| crystal | symmetry | case | method | remark | result |
|---|---|---|---|---|---|
| Hf | P63/mmc, #194 | single gallium impurity atom | ML-DFT (r2SCAN) | - | solution energy relative to the elemental solute -0.6 eV |
| TlLa4Te3 | I4/mmm, #139 | - | ML-r²SCAN+rVV10 | - | predicted band gap E_g 0.0 eV |
| MgHf3Hg4 | R-3m, #166 | - | ML-DFT (r2SCAN) | - | plasma energy 3.9 eV |
| Ir3Sb on amorphous ZrO2 | - | - | ML-DFT (r2SCAN) | a learned potential made the glass; this method failed a lab check | effective work function 4.7 eV |
| Na2HfMgTeSe5 | P2/m, #10 | - | ML-DFT (r2SCAN) | without LO-TO splitting | highest phonon wavenumber at q = 0 (without LO–TO splitting) 253 1/cm |
| a-Si0.811N0.189:H (26 at.% H, density 2.417 g/cm³) | - | - | ML-r²SCAN+rVV10 | a learned potential made the glass | tensile modulus 116 GPa |
| Zr4Fe6AlSi | P-3m1, #164 | - | ML-DFT (r2SCAN) | - | predicted band gap E_g 0.0 eV |
| AlGa2Ag3O6(122) slab | P-1, #2 | - | ML-DFT (r2SCAN) | - | surface energy 0.9 J m-2 |
| Mg2IrTi(0001) slab | P63/mmc, #194 | - | ML-RPBE | - | H adsorption energy (RPBE) -0.4 eV |
| Mn2Sn3O5(10-10) slab | P321, #150 | - | ML-r²SCAN+rVV10 | - | surface energy 0.6 J m-2 |
| amorphous Hf56Zr24Al20 oxide | - | - | ML-r²SCAN+rVV10 | a learned potential made the glass | tensile modulus 149 GPa |
| Ga2O3 on AlGaAs2 | - | - | ML-r²SCAN with hybrid band edges | a learned potential made the glass; this method failed a lab check | conduction band offset (CBO, Ga2O3 relative to AlGaAs2) -0.8 eV |
| β-(Al0.75In0.25)2O3/β-Al0.5In0.5GaO3 heterostructure (substrate: β-Ga2O3(−201)) | - | - | an ML model of a dielectric-dependent hybrid + SOC | this method failed a lab check | valence band offset of β-Al1.5In0.5O3 with respect to β-Al0.5In0.5GaO3 -0.5 eV |
| hexagonal SrAgP (0001) on a cubic PrN (100) substrate | - | - | ML-r²SCAN+rVV10 with HSE06 band edges | 4f levels left out | valence band offset of SrAgP with respect to PrN 1.1 eV |
| Li2Si(CN2)3 | R-3c, #167 | - | ML-DFT (r2SCAN) | - | ε_∞ 3.5 |
| SrTiO3/La0.5Bi0.5InO3 on K0.5Na0.5NbO3(001) | - | - | an ML model of a dielectric-dependent hybrid + SOC | this method failed a lab check | conduction band offset of La0.5Bi0.5InO3 with respect to SrTiO3 1.2 eV |